Surrogate-model predictions for possibly hypothetical materials (not calculations):

Formula, Symmetry, System, Functional, Remark, Result
Cd2SrO3, Fddd, -, ML-r2SCAN, -, αe 11.7 Å³ per formula unit
rhombohedral Sr3SmGaS6, "R-3c, no. 167", 300 K, ML-r²SCAN+rVV10, -, lattice thermal conductivity 1.59 W m⁻¹ K⁻¹
orthorhombic ZnPt5, "Cmmm, no. 65", -, ML-r2SCAN, -, stiffness coefficient c11 322 GPa
triclinic SrGa2(SeO3)4, "P-1, no. 2", 300 K, ML-r2SCAN, -, median velocity of the phonons responsible for heat conduction 2.48 km/s
orthorhombic Ru3IrTe8, "Pnma, no. 62", -, ML-r2SCAN, -, bulk resistivity × electron mean free path 48.5 ×10⁻¹⁶ Ω m²
orthorhombic WRh5Ir4, "Pmmm, no. 47", -, ML-r2SCAN, -, average sound velocity 3.63 km/s
tetragonal Mg3ZrNi4, "P4/mmm, no. 123", -, ML-r2SCAN, -, plasma frequency along the direction where it is lowest 4.05 eV
Na2PuBr2Cl4, C2/m, -, ML-r²SCAN+rVV10 shifted to the HSE06 gap, -, long-wavelength refractive index 1.79
ZnBeTe2, P3m1, -, ML-r²SCAN with spin–orbit coupling, -, linear spin-splitting coefficient for holes 0.1330 eV Å
"interface of GaN with In0.1875Al0.625Ga0.1875N, (0001) orientation, at the in-plane lattice constant of In0.125Al0.875N", -, -, ML-HSE06 with spin–orbit coupling, -, predicted energy gap of GaN 3.30 eV
cubic VMo, "Fd-3m, no. 227", -, ML-r2SCAN, "probably metallic, and in good metals electrons carry most of the heat", minimum lattice contribution to the thermal conductivity 1.12 W m⁻¹ K⁻¹
monoclinic ScGeTe3, "P21/m, no. 11", -, ML-r²SCAN+rVV10, -, real part of the dielectric function at 633 nm 11.9